Machine-learning estimates, not calculations

| formula | functional | remark | work of separation (WoS) [J m-2] |
|---|---|---|---|
| R-3m PtCoO2(01-12) on Pm-3m BaSnO3(110) | surrogate r2SCAN+rVV10 | this method failed a lab check: work of separation | 1.29 |
| tetragonal Cr5B3(001) deposited on cubic NbIr3(100) | surrogate r2SCAN+rVV10 | - | 6.62 |
| Cmcm YSi(010) on P63/mmc Ru(10-10) | surrogate r2SCAN+rVV10 | - | 4.17 |
| trigonal SiO2(10-10) deposited on cubic TlBr(110) | surrogate r2SCAN+rVV10 | - | 1.46 |
| Pnnm PtGe2(101) on C2/m TiO(20-1) | surrogate r2SCAN+rVV10 | - | 2.37 |
| Fddd TiSi2(001) on Fm-3m Rb2Se(111) | surrogate r2SCAN+rVV10 | this method failed a lab check: work of separation | 0.4 |
| cubic HoRh(100) deposited on rhombohedral BaTiF6(01-12) | surrogate r2SCAN+rVV10 | this method failed a lab check: work of separation | 1.48 |
| cubic ScPt3(111) deposited on tetragonal CuAu(001) | surrogate r2SCAN+rVV10 | - | 3.63 |
| hexagonal Sr(10-11) deposited on orthorhombic Ca2SiO4(100) | surrogate r2SCAN+rVV10 | this method failed a lab check: work of separation | 0.89 |
| Fm-3m Pd(110) on Fm-3m Rh(110) | surrogate r2SCAN+rVV10 | - | 5.27 |
| hexagonal Tc(0001) deposited on cubic LaPb3(111) | surrogate r2SCAN+rVV10 | - | 2.51 |
| Fm-3m Cu(111) on I4/mmm Sr2TiO4(110) | surrogate r2SCAN+rVV10 | this method failed a lab check: work of separation | 0.97 |
| monoclinic NbSb2(20-1) deposited on cubic Pb(111) | surrogate r2SCAN+rVV10 | - | 1.05 |
| Pm-3m LaZn(110) on P6/mmm ScB2(0001) | surrogate r2SCAN+rVV10 | - | 4.04 |
| rhombohedral PtCoO2(0001) deposited on hexagonal InN(0001)A | surrogate r2SCAN+rVV10 | this method failed a lab check: work of separation | 3.88 |
| hexagonal Nb5N6(0001) deposited on rhombohedral As(0001) | surrogate r2SCAN+rVV10 | - | 1.78 |
| cubic MgAu(100) deposited on tetragonal Hf3Ge2(100) | surrogate r2SCAN+rVV10 | - | 3.09 |
| tetragonal Ta2B(101) deposited on hexagonal Zn(0001) | surrogate r2SCAN+rVV10 | - | 3.19 |
| hexagonal Hf(10-11) deposited on monoclinic NbSb2(10-1) | surrogate r2SCAN+rVV10 | - | 2.56 |
| rhombohedral Tl2O(0001) deposited on orthorhombic AlGaN2(010) [wurtzite (10-10)] | surrogate r2SCAN+rVV10 | - | 0.68 |
| cubic Ni3Ge(100) deposited on tetragonal Sr2ZnN2(001) | surrogate r2SCAN+rVV10 | this method failed a lab check: work of separation | 1.79 |
| C2/c Cu6Sn5(100) on F-43m TiPtGe(110) | surrogate r2SCAN+rVV10 | this method failed a lab check: work of separation | 2.53 |
| Fm-3m Cu(100) on Fm-3m HfB12(111) | surrogate r2SCAN+rVV10 | - | 4.08 |
| hexagonal ZrB2(11-20) deposited on W(100) [Pm-3n] | surrogate r2SCAN+rVV10 | - | 5.14 |
| Pnma Ni2Si(100) on Pm-3m TmTl(110) | surrogate r2SCAN+rVV10 | - | 3.13 |
| Pbam Ru5Si3(010) on Fm-3m HfC(100) | surrogate r2SCAN+rVV10 | - | 3.01 |
| orthorhombic Ru5Si3(110) deposited on orthorhombic Pd3Te2(010) | surrogate r2SCAN+rVV10 | - | 2.99 |
| Pm-3m SrHg(111) on P42/mnm SnO2(101) | surrogate r2SCAN+rVV10 | this method failed a lab check: work of separation | 2.01 |
| hexagonal La(0001) deposited on rhombohedral Th3N4(0001) | surrogate r2SCAN+rVV10 | this method failed a lab check: work of separation | 1.98 |
| cubic Cr(110) deposited on tetragonal FeGa3(111) | surrogate r2SCAN+rVV10 | this method failed a lab check: work of separation | 3.16 |
| orthorhombic CuSe2(101) deposited on tetragonal NbAs(001) | surrogate r2SCAN+rVV10 | - | 3.67 |
| orthorhombic IrGe(001) deposited on hexagonal RhTe(10-10) | surrogate r2SCAN+rVV10 | - | 1.37 |